Output of a DFT surrogate for possibly hypothetical materials (not simulated directly).

* Sr₂Ag₂ZrS₅ in C2/m, sulfur interstitial migration, path: the easiest: ML-r²SCAN+rVV10 on a learned potential's paths diffusion energy barrier 0.4 eV